Approximate values from a learned model for real and hypothetical materials (not calculations).

Calculations on amorphous Si71Sc14Y15 oxide with ML-HSE06 (remark: a learned potential made the glass) yield a predicted E_g including tail states of 5.8 eV. With ML-HSE06, we obtain for a-Si-Ti-O (cation ratio Si:Ti = 91:9) (remark: a learned potential made the glass) a predicted E_g including tail states of 5.5 eV. Calculations on amorphous As39Si10Ge4Se47 with ML-r2SCAN+D3 (remark: a learned potential made the glass) yield a predicted bandgap energy with band tails omitted of 1.7 eV. With ML-r²SCAN, we obtain for amorphous Al46Si33Ti21 oxide (remark: a learned potential made the glass) a predicted E_g including tail states of 3.1 eV. Calculations on amorphous As28Sb3Te69 with ML-HSE06 (remark: a learned potential made the glass) yield a predicted bandgap energy with band tails omitted of 1.2 eV. With ML-r²SCAN, we obtain for amorphous La67Si33 oxynitride with 32% N (remark: a learned potential made the glass) a predicted E_g including tail states of 2.9 eV. Calculations on a-S-Sb-Ta-As-Se (11 at.% Sb, 10 at.% Ta, 10 at.% As and 7 at.% Se, balance S) with ML-HSE06 (remark: a learned potential made the glass) yield a predicted bandgap energy with band tails omitted of 2.2 eV. Calculations on amorphous Sb18Ge8S74 with ML-HSE06 (remark: a learned potential made the glass) yield a predicted bandgap energy with band tails omitted of 2.3 eV. With ML-HSE06, we obtain for amorphous As17Ga11S72 (remark: a learned potential made the glass) a predicted bandgap energy with band tails omitted of 2.4 eV. Calculations on a-Si-Al-O (cation ratio Si:Al = 84:16) with ML-HSE06 (remark: a learned potential made the glass) yield a predicted E_g including tail states of 6.2 eV. Calculations on amorphous aluminum yttrium silicon oxide (Al0.52Y0.27Si0.21O1.605) with ML-HSE06 (remark: a learned potential made the glass) yield a predicted E_g including tail states of 5.5 eV. With ML-HSE06, we obtain for amorphous Si74Mg20Y6 oxynitride with 39% N (remark: a learned potential made the glass) a predicted E_g including tail states of 4.4 eV. With ML-HSE06, we obtain for a-Si-Mg-O (cation ratio Si:Mg = 92:8) (remark: a learned potential made the glass) a predicted E_g including tail states of 6.0 eV. With ML-r²SCAN, we obtain for amorphous tantalum aluminum silicon oxide (Ta0.52Al0.26Si0.22O2.13) (remark: a learned potential made the glass) a predicted E_g including tail states of 3.7 eV. Calculations on amorphous Ge9Sb6Se85 with ML-HSE06 (remark: a learned potential made the glass) yield a predicted bandgap energy with band tails omitted of 2.1 eV. With ML-HSE06, we obtain for amorphous Ge19Sb14S39Te28 (remark: a learned potential made the glass) a predicted bandgap energy with band tails omitted of 1.9 eV. Calculations on amorphous silicon magnesium tantalum scandium oxide (Si0.38Mg0.35Ta0.18Sc0.09O1.695) with ML-HSE06 (remark: a learned potential made the glass) yield a predicted E_g including tail states of 5.3 eV. With ML-r2SCAN+D3, we obtain for a-Se-Te-Sb-S (29 at.% Te, 14 at.% Sb and 12 at.% S, balance Se) (remark: a learned potential made the glass) a predicted bandgap energy with band tails omitted of 1.0 eV. Calculations on a-S-As-Si-Se (28 at.% As, 23 at.% Si and 5 at.% Se, balance S) with ML-r2SCAN+D3 (remark: a learned potential made the glass) yield a predicted bandgap energy with band tails omitted of 2.2 eV. With ML-HSE06, we obtain for a-Se-Si-As (45 at.% Si and 7 at.% As, balance Se) (remark: a learned potential made the glass) a predicted bandgap energy with band tails omitted of 2.4 eV. With ML-r2SCAN+D3, we obtain for a-Se-As-Te-Sb (26 at.% As, 24 at.% Te and 23 at.% Sb, balance Se) (remark: a learned potential made the glass) a predicted bandgap energy with band tails omitted of 1.2 eV. With ML-HSE06, we obtain for a-Se-Ge-Ga-S (30 at.% Ge, 11 at.% Ga and 10 at.% S, balance Se) (remark: a learned potential made the glass) a predicted bandgap energy with band tails omitted of 2.2 eV. Calculations on a-Se-Si-Sb-S (36 at.% Si, 16 at.% Sb and 5 at.% S, balance Se) with ML-HSE06 (remark: a learned potential made the glass) yield a predicted bandgap energy with band tails omitted of 2.1 eV. Calculations on a-Si-Ti-O (cation ratio Si:Ti = 88:12) with ML-r²SCAN (remark: a learned potential made the glass) yield a predicted E_g including tail states of 4.0 eV.